# Predictions of a model fitted to DFT for materials that may not exist

With ML-r²SCAN+U, we obtain for Zn2Ge3O8 [P63mc, hexagonal] a predicted band gap of 2.83 eV.
Calculations on a-Ca0.59Nb0.36Si0.05 with ML-r2SCAN (remark: a learned potential made the glass) yield a formation energy of 0.20 eV/atom.
Calculations on the (001) surface of Li2SnTe3 [P21/c] (from the bulk band edges) with ML-HSE06 yield an ionization energy of 5.31 eV.
With ML-r²SCAN+rVV10, we obtain for Ag2InAlTe2Se2 [C2] a hole mass of 0.69 m_e.
With ML-r2SCAN, we obtain for the (13-3) surface of RbGa(SeO4)2 [Cc] an ionization energy of 7.76 eV.
With ML-r²SCAN+rVV10 with HSE06 band edges, we obtain for an O-for-As substitution in Ba2SrAs4 [Fdd2, orthorhombic] (in the growth that favours it most) (remark: further charges may be stable) a formation energy with Fermi level in mid gap of 1.88 eV.
With ML-r²SCAN+rVV10, we obtain for Rb2Pd4S3Br10Cl2 [P-4m2, tetragonal] a bulk modulus of 18.8 GPa.
Calculations on a film of cubic SrO(100) on cubic CdSe(100) with ML-r²SCAN+rVV10 with HSE06 band edges yield a valence offset (film less substrate) of -0.87 eV.
Calculations on a neutral O vacancy in Hf4(CO3)N6·H2O [P21/m, monoclinic] (O-rich) with ML-r²SCAN+rVV10 yield a defect formation energy of 5.66 eV.
Calculations on CaPd5Ga2 [Immm, orthorhombic] with ML-r2SCAN yield a plasma frequency of 4.52 eV.
Calculations on Zr2CrPd [P4/mmm, tetragonal] with ML-r2SCAN yield an energy of formation of -0.26 eV/atom.
With ML-r2SCAN, we obtain for YRu2Si [Fm-3m, cubic] an energy of formation of -0.43 eV/atom.
Calculations on a neutral N vacancy in ZnBePN3 [Cc, monoclinic] (N-rich) with ML-r²SCAN+rVV10 yield a defect formation energy of 4.35 eV.
With an ML model of the study of adsorption in HSE06 (starting from r²SCAN+rVV10's structures), we obtain for the (100) surface of La2ThPN5 [I4/mcm] an adsorption energy of O by HSE06 of -0.22 eV.
Calculations on F on O's site in Sr5Sb2O2 [Ima2] with an ML model of the study of a defect (r²SCAN+rVV10, against HSE06's band edges, with one trapped carrier's self-interaction removed) (remark: further charges may be stable) yield a defect's formation energy in mid-gap, under the growth that favours it of -0.04 eV.
With ML-r²SCAN with HSE06 band edges, we obtain for a Ni/Si(110) stack, with Ge segregation (remark: this method failed a lab check) an electron barrier of 0.53 eV.
Calculations on Ca3Y4Hf4Sn2 [I4/mmm, tetragonal] with ML-r2SCAN yield a plasma frequency of 2.06 eV.
With ML-r2SCAN, we obtain for V3ZrAl2Ru2 [P3m1] an energy of formation of -0.43 eV/atom.
Calculations on YGa3O6 [P63/mmc, hexagonal] with ML-r2SCAN yield an electronic permittivity by r2SCAN of 3.86.
Calculations on melt-quenched amorphous Ga0.63Hf0.3Mg0.07O1.62 with ML-r²SCAN+rVV10 (remark: a learned potential made the glass) yield a density of 6.53 g/cm³.
Calculations on Na14Ca4IrPd [Immm, orthorhombic] with ML-r2SCAN yield a plasma frequency of 3.58 eV.
With ML-r2SCAN, we obtain for HfPdPtAg [Pmmm, orthorhombic] a plasma frequency of 4.68 eV.
With ML-r²SCAN+rVV10 with HSE06 band edges, we obtain for a film of monoclinic Ta2O5(100) on tetragonal CdAs2(100) a valence offset (film less substrate) of -3.83 eV.
Calculations on body-centered cubic Ra(110)/tetragonal Zr2Si(101) with ML-r²SCAN+rVV10 (remark: this method failed a lab check) yield a work of separation of 1.33 J/m².
Calculations on an O vacancy in La3O4 [Pnma, orthorhombic] with ML-r²SCAN with HSE06 band edges (remark: further charges may be stable) yield a transition level above valence band (+1/0) of 0.71 eV.
With ML-r2SCAN, we obtain for the (010) Li2MgSiS4 surface [Pc, monoclinic] an adsorption energy of H by r2SCAN of 1.69 eV.
With ML-HSE06, we obtain for C3H6N2O [I41/a, tetragonal] a predicted band gap of 6.49 eV.
Calculations on Mg2Er on InP(110) with ML-r2SCAN yield an interface energy of -1.40 J/m².
Calculations on Ru(0001) on a Si-ended FeSi-type CoSi(111) substrate with ML-r²SCAN+rVV10 (remark: this method failed a lab check) yield a work of separation of 4.33 J/m².
Calculations on PdAs2O6 in bilayer form with ML-r²SCAN+rVV10 (remark: this method failed a lab check) yield a work of separation of 0.449 J/m².
With ML-r2SCAN, we obtain for the (011) surface of Hf2TaAlN [Cmcm] a work function of 3.86 eV.
Calculations on the (101) surface of NbPtGa2 [P4/mmm] with ML-r2SCAN yield a work function of 4.42 eV.